ML-r²SCAN+U shifted to the HSE06 gap gives O8Ti3Zn2 (space group P6_3mc) a direct absorption onset at α = 10 μm⁻¹ of 4.53 eV. ML-r²SCAN+U shifted to the HSE06 gap gives Ba2CoLuO5 (space group P2_1) a direct absorption onset at α = 10 μm⁻¹ of 3.78 eV. ML-r²SCAN+rVV10 shifted to the HSE06 gap gives Cs2TeBr4Cl2 (space group I4/mmm) a direct absorption onset at α = 10 μm⁻¹ of 3.08 eV. ML-r²SCAN+U shifted to the HSE06 gap gives O13Te6Zn (space group P-3) a direct absorption onset at α = 10 μm⁻¹ of 4.45 eV. ML-r²SCAN+rVV10 shifted to the HSE06 gap gives Ag2F6PdTl2 (space group C2/m) a direct absorption onset at α = 10 μm⁻¹ of 3.91 eV. ML-r²SCAN+rVV10 shifted to the HSE06 gap gives BaCa2Se4Sr (space group Imma) a direct absorption onset at α = 10 μm⁻¹ of 3.65 eV. ML-r²SCAN+rVV10 shifted to the HSE06 gap predicts that Mg2Sc2Sb4Te8S3 (space group I-42m) has a direct absorption onset at α = 10 μm⁻¹ of 1.62 eV. ML-r²SCAN+U+rVV10 shifted to the HSE06 gap predicts that Cl6HfMn (space group R-3) has a direct absorption onset at α = 10 μm⁻¹ of 4.89 eV.